Rough figures, taken from calculations and perturbed at random

When an extra Be atom between lattice sites directly beside the P-on-N substitution in wurtzite GaN is calculated with approximate HSE06 (remark: the host may rearrange around P_N–Be_i(0)), the binding energy associated with P_N(0) + Be_i(+2) + 2 e⁻ → P_N–Be_i(0) is -0.01 eV.
When Sc replacing a Hf atom beside Mg at a Hf site in HfZrO4 in Pc (an ordered alloy) is calculated with approximate HSE06 (remark: the host may rearrange around Mg_Hf(0)), the defect-pair binding energy for Mg_Hf(0) + Sc_Hf(-1) → Mg_Hf–Sc_Hf(-1) is 0.58 eV.
We ran approximate HSE06 on the nearest-neighbour configuration of the Y_Hf substitutional defect and the Ti_Hf substitutional defect in monoclinic HfO2 in P21/c and found that its binding energy of the complex formed via Ti_Hf(0) + Y_Hf(-1) → Ti_Hf–Y_Hf(-1) is 0.36 eV.